AgMg(110) on tantalum pentoxide (100) / ML-r2SCAN+rVV10 with HSE06 band edges / n-type Schottky barrier height 0.46 eV
palladium(001) on yttrium phosphate (100) / ML-r2SCAN+rVV10 with HSE06 band edges / n-type Schottky barrier height 4.22 eV
cobalt(0001) on Sn-terminated strontium stannate (010) / ML-r2SCAN+rVV10 with HSE06 band edges / n-type Schottky barrier height 0.92 eV
sodium(110) on Si-terminated lanthanum oxyorthosilicate (010) / ML-r2SCAN+rVV10 with HSE06 band edges / n-type Schottky barrier height 1.09 eV
titanium nitride (001) on lanthanum oxybromide (001) / ML-r2SCAN+rVV10 with HSE06 band edges / n-type Schottky barrier height 0.48 eV
cobalt aluminide (110) on La-terminated lanthanum oxyorthosilicate (010) / ML-r2SCAN+rVV10 with HSE06 band edges / n-type Schottky barrier height 2.35 eV
CuPd(110) on Hf-terminated strontium hafnate (101) / ML-r2SCAN+rVV10 with HSE06 band edges / n-type Schottky barrier height 3.05 eV
scandium trialuminide (111) on Ti-terminated calcium titanate (010) / ML-r2SCAN+rVV10 with HSE06 band edges / n-type Schottky barrier height 0.20 eV